{"formula": "ordered Mg0.875Zn0.125Po", "sg": "F-43m", "case": "Mg_Zn–Zn_Mg double antisite, charge: 0", "xc": "ML-r²SCAN+rVV10", "energy to exchange two nearby atoms [eV]": -0.12}
{"formula": "Mg1 N4 Nb2", "sg": "Fd-3m", "case": "Nb_Mg–Mg_Nb double antisite, charge: 0", "xc": "ML-r²SCAN+rVV10", "energy to exchange two nearby atoms [eV]": 1.45}